ML-r2SCAN meta-GGA gives LaAu2As2 (space group C2/m) a predicted band gap with spin-orbit coupling of 0.00 eV.
ML-r2SCAN meta-GGA predicts that LuPt3Ge (space group P4mm) has an elastic constant (C11) of 222 GPa.
ML-r2SCAN meta-GGA predicts that HfMnAlSi4Rh8 (space group Pm) has a sunlight absorbed by an opaque piece of 48.3 %.
ML-r2SCAN meta-GGA predicts that SrLaY2Co (space group P4/mmm) has a resistivity times mean free path along worst axis of 26.9 ×10⁻¹⁶ Ω m².
ML-r²SCAN+U+rVV10 gives Rb3Mo2Br9 (space group P63/mmc) a zero point energy of 19.2 meV/atom.
ML-r²SCAN shifted to the HSE06 gap gives Al2Zr8O19 (space group P-4m2) a refractive index at 589 nm (along c) of 2.12.
ML-r2SCAN meta-GGA predicts that Sr2SnS3F2 (space group Pnma) has a longitudinal sound speed of 4.55 km/s.
ML-r2SCAN meta-GGA gives BaRhFAl5 (space group Imm2) a least unscreened plasma energy over polarisations of 3.31 eV.
ML-r²SCAN+U+rVV10 gives WN2 (space group P-31c) (at 300 K) a lattice thermal conductivity of 28.8 W/(m K).
ML-r2SCAN meta-GGA gives InSb14Sn (space group P-3m1) a lowest plasma frequency of 3.04 eV.
ML-r²SCAN+rVV10 predicts that B4H12Br4S2Sr (space group P2_1) has a distance to the next conduction band of 0.03 eV.
ML-r²SCAN+U+rVV10 predicts that SrCo2Mn4O12 (space group P1) has a distance to the next conduction band of its spin of 0.07 eV.
ML-r2SCAN meta-GGA gives SrSiOSe2 (space group P2_12_12_1) a predicted gap slope with log volume of -0.33 eV.
ML-r2SCAN meta-GGA predicts that AcCu2Al5 (space group Immm) has a unscreened plasma energy of free electrons of 4.68 eV.
ML-r²SCAN+SOC gives FrLiBr2 (space group Cmcm) a valence spin splitting coefficient α of 0.0000 eV Å.
ML-r²SCAN+U gives PaMn6Fe4MoO18 (space group Cm) a magnetisation of 0.342 T.
ML-r²SCAN+rVV10 predicts that Hg4PoTe3 (space group P-43m) has a permittivity at 633 nm (ε1) of 11.9.
ML-r²SCAN+U shifted to the HSE06 gap gives MgCuP4O12 (space group C2/c) a predicted onset above band gap of 0.106 eV.
ML-r²SCAN+U predicts that In2MoS6 (space group P4_2/mnm) has a volume of 21.3 Å³ per atom.
ML-r2SCAN meta-GGA predicts that Y2CoPdC (space group P4/mmm) has an absorption of a small sphere in water (400 to 700 nm) of 19.7 μm²/μm³.
ML-r²SCAN+SOC gives RbAuSiS3 (space group C2/m) a valence spin splitting coefficient α of 0.0000 eV Å.
ML-r²SCAN+U predicts that Sr2FeAl3O8 (space group Imm2) has a volume of 13.8 Å³ per atom.
ML-r²SCAN+rVV10 predicts that TlBaTaS4 (space group P2_12_12) has a hole density of states mass of 2.51 m_e.
ML-r2SCAN meta-GGA gives Ti2Sn3 (space group P-6m2) an interband ε2 (5 eV) of 12.0.